Estimates, from a fitted model

Columns: ML-estimated T_m [kelvins]; ML-estimated Debye temperature [K]; ML-estimated enthalpy of formation ΔH_f [eV/atom]
AuBaO3 1400 243 -1.5
Cl4H6O2 240 224 -0.75
GaH9Mg3 680 537 -0.14
Zr0.75Nb0.25C0.87 3300 655 -1.0
GeNd4O4Se4 1700 282 -2.7
Si0.93Ge0.07 (space group Ia-3) 1300 542 -0.01
Ag2Ga2O3S 1300 270 -1.2
Br5Cs2La 990 134 -2.2
Cr2O9Se3 1100 331 -1.4
MnScAlSe4 1400 241 -1.3
Li8PbS6 1100 346 -1.3
BaBr5Tl3 740 123 -1.4
Cl7LaRb4 990 162 -2.4
Ba2Mg(BiO3)2 1500 274 -2.3
scandium triiodide 1000 134 -1.4
Ga2Hf2MoO15P2 1500 393 -2.7
Al31Mo17 1900 512 -0.28
HS 260 220 -0.12
C6CrS6 630 220 0.24
VO3 790 416 -2.1
F10NaSbSe2 520 217 -2.1
SI4 390 101 0.08
CoTa 2000 334 -0.23
Hf17Te2 2200 198 -0.30